Surrogate-model predictions for known or invented materials:

- CuZnPdS4 in Imma, orthorhombic: ML-HSE predicted band gap 0.0 eV
- Ta3NbP4H8S16 in P1, triclinic: ML-HSE predicted band gap 1.9 eV
- C12H14Cl4CuF2Ba2 in P2_1/c, monoclinic: ML-HSE predicted band gap 3.1 eV
- CaMg2Ag3F10 in P-43m, cubic: ML-DD-r2SCANH predicted band gap 1.9 eV
- GeWO5 in C2/c, monoclinic: ML-HSE predicted band gap 3.6 eV
- YMo2SbO9 in Pmn21: ML-HSE predicted band gap 4.3 eV
- FeO2 in C2/m, monoclinic: ML-HSE predicted band gap 2.0 eV
- TlBa2F5 in R3m, rhombohedral: ML-HSE predicted band gap 5.3 eV
- IrSO in P4mm, tetragonal: ML-HSE predicted band gap 0.0 eV
- CsHGeS2 in Imm2, orthorhombic: ML-HSE predicted band gap 3.5 eV
- Sr2InMoO6 in P2_1/c, monoclinic: ML-HSE predicted band gap 1.6 eV
- C7H14Br2O3 in Pmn2_1, orthorhombic: ML-HSE predicted band gap 5.7 eV
- MgF2 in P-31m, trigonal: ML-HSEsol predicted band gap 9.6 eV
- HfNbTe3S2 in R-3m, rhombohedral: ML-HSE predicted band gap 0.0 eV
- Ce3NCl2 in P-3m1: ML-HSE predicted band gap 0.0 eV
- Ga2GeTe4 in Pnma, orthorhombic: ML-HSE predicted band gap 0.8 eV
- Ge2Sn4As2O13 in P1, triclinic: ML-HSE predicted band gap 3.3 eV
- Li3SbSe4 in I-42m, tetragonal: ML-HSE predicted band gap 2.5 eV
- Rb2Sc5Te3O14 in P-3m1, trigonal: ML-HSE predicted band gap 0.0 eV
- Sr2SiSe4 in P2_1/c, monoclinic: ML-HSE predicted band gap 3.2 eV
- CaCdBe4P4 in I-4m2, tetragonal: ML-HSE predicted band gap 1.2 eV
- UO2Cl2 in R-3m, rhombohedral: ML-HSE06+D3 predicted band gap 3.5 eV
- Na8Pd4TeS7 in C2, monoclinic: ML-G0W0 with spin-orbit coupling predicted band gap 2.0 eV
- Ba2Zn2Ga2Cr7Ge2O22 in P-3m1: ML-HSE predicted band gap 3.5 eV
- LiCa2IBr3F in P-1: ML-HSE predicted band gap 5.5 eV
- CoPTe in Pca2_1, orthorhombic: ML-HSE predicted band gap 1.0 eV
- MgGa2O4 in Fd-3m: ML-DD-r2SCANH predicted band gap 6.7 eV
- Fe2Hf2O7 in Fd-3m, cubic: ML-HSE predicted band gap 2.8 eV
- Rb8Au2O3 in C2/m, monoclinic: ML-G0W0 with spin-orbit coupling predicted band gap 2.2 eV
- ScVIr2Sb2 in I-42d: ML-HSE predicted band gap 1.1 eV
- C10H8N2S2 in C222_1, orthorhombic: ML-HSE predicted band gap 3.9 eV
- KRbB2H2Br6 in P-1, triclinic: ML-HSE predicted band gap 6.0 eV